ML-r²SCAN+rVV10 with HSE06 band edges gives the PbFCl-type LaSF(001)/orthorhombic SrZrO3(010) interface a valence band offset ΔEv (positive if lower in SrZrO3) of 0.93 eV. ML-HSE06 hybrid DFT predicts that SrY3TiBS9 [Pnma] has an estimated band gap of 2.12 eV.